- Y2PdCdGa4 in Cmme: ML-r²SCAN bulk modulus 89 GPa
- ordered Zn₂.₅Hg₁.₅As₁₀Pd in P-1, No. 2: ML-r²SCAN estimated VBM–CBM gap 0.2 eV
- V₃Pd/Si(001) interface, with interfacial Sr: ML-r²SCAN with HSE06 band edges (remark: this method failed a lab check) Schottky barrier to the conduction band 0.3 eV
- PdPtGe (210) surface in Pnma, No. 62: ML-RPBE hydrogen adsorption energy calculated with the RPBE functional -0.4 eV
- ZnGa₂O₄(100) on AlInAs₂(001) [zincblende (100)]: ML-r²SCAN+rVV10 (remark: this method failed a lab check) work of separation W_sep 1.5 J/m^2
- amorphous Te51Si31As18 oxide: ML-r²SCAN+rVV10 (remark: a learned potential made the glass) mass density (ρ) 4.5 g/cm^3
- a-Si₀.₇₅Al₀.₂₅O₀.₆₁N₀.₈₄: ML-r²SCAN+rVV10 (remark: a learned potential made the glass) E_form -1.8 eV/atom
- BaMgF₄(010) on Cr₂AlC(10-10): ML-r²SCAN+rVV10 (remark: this method failed a lab check) work of separation W_sep 0.6 J/m^2